Sc₂S₆O₂₁ (P1̄), Mg replacing Sc (Mg_Sc) by ML-r2SCAN+rVV10 with HSE06 band edges (remark: further charges may be stable) -> transition level above valence band (0/-1) 1.9 eV
Ga2O3 (C2/m), Sn on Ga's site by ML-DD-RSH-CAM (remark: further charges may be stable) -> transition level above valence band (0/-1) 5.7 eV
Ca₂MgCdS₄ (P2/m), N replacing S (N_S) by ML-HSE06 hybrid DFT (remark: further charges may be stable) -> transition level above valence band (0/-1) 0.7 eV
Be₂Ge₅N₈ (C2/m), Be on the N site (Be_N) by ML-r2SCAN with HSE06 band edges (remark: further charges may be stable) -> transition level above valence band (0/-1) 2.9 eV
AgInW₂O₈ (P2/c), Mg replacing In (Mg_In) by ML-r2SCAN with HSE06 band edges (remark: further charges may be stable) -> transition level above valence band (0/-1) 0.6 eV
AgNiSbS3 (P212121), Te on Sb's site by ML-r2SCAN with HSE06 band edges (remark: further charges may be stable) -> transition level above valence band (0/-1) 1.3 eV
BaGeTeO6 (P312), K on Ba's site by ML-r2SCAN with HSE06 band edges (remark: further charges may be stable) -> transition level above valence band (0/-1) 1.3 eV
MgAl₂O₄ (Fd3̄m), Ga replacing Mg (Ga_Mg) by ML-r2SCAN with HSE06 band edges (remark: further charges may be stable) -> transition level above valence band (0/-1) 6.6 eV